Surrogate-model predictions

Fm-3m Pb(100) on P42/mnm RuO2(110)
functional: ML-estimated r2SCAN+rVV10
work of separation: 1.39 J/m²

Pnma ScAlO3(100) on P21/m ZrS3(001)
functional: ML-estimated r2SCAN+rVV10
work of separation: 0.4 J/m²

Fm-3m K2Se(111) on R-3m MgB9N(0001)
functional: ML-estimated r2SCAN+rVV10
work of separation: 0.98 J/m²

SrNb4O6(001) (P4/mmm) grown on ZrC(100) (Fm-3m)
functional: ML-estimated r2SCAN+rVV10
work of separation: 1.19 J/m²

I4/m Hf5Te4(100) on F-43m GaSb(110)
functional: ML-estimated r2SCAN+rVV10
remark: this method failed a lab check: work of separation
work of separation: 0.52 J/m²

P63/mmc C(0001) on Fm-3m ScSe(100)
functional: ML-estimated r2SCAN+rVV10
work of separation: 0.31 J/m²

SnS(100) (Pnma) grown on AlSb(111)B (F-43m)
functional: ML-estimated r2SCAN+rVV10
work of separation: 0.65 J/m²

Pt(100) (Fm-3m) grown on RuB2(110) (Pmmn)
functional: ML-estimated r2SCAN+rVV10
work of separation: 4.84 J/m²

Co2Si(001) (Pnma) grown on CaGa4O7(20-1) (C2/c)
functional: ML-estimated r2SCAN+rVV10
remark: this method failed a lab check: work of separation
work of separation: 1.6 J/m²

ZnSnP2(110) (I-42d) grown on PtO2(100) (Pnnm)
functional: ML-estimated r2SCAN+rVV10
work of separation: 2.33 J/m²

Ti3AlN(100) (Pm-3m) grown on GaAs(110) (F-43m)
functional: ML-estimated r2SCAN+rVV10
remark: this method failed a lab check: work of separation
work of separation: 1.72 J/m²

Rh2P(111) (Fm-3m) grown on RbCl(100) (Fm-3m)
functional: ML-estimated r2SCAN+rVV10
remark: this method failed a lab check: work of separation
work of separation: 0.47 J/m²

VN(100) (Fm-3m) grown on Ba2ZnO3(001) (C2/c)
functional: ML-estimated r2SCAN+rVV10
remark: this method failed a lab check: work of separation
work of separation: 1.26 J/m²

PtSn(10-10) (P63/mmc) grown on MoGe2(001) (Pnma)
functional: ML-estimated r2SCAN+rVV10
work of separation: 2 J/m²

MgGeP2(110) (I-42d) grown on AgGaSe2(110) (I-42d)
functional: ML-estimated r2SCAN+rVV10
work of separation: 1.33 J/m²

KErS2(10-14) (R-3m) grown on GeO2(100) (P42/mnm)
functional: ML-estimated r2SCAN+rVV10
work of separation: 0.6 J/m²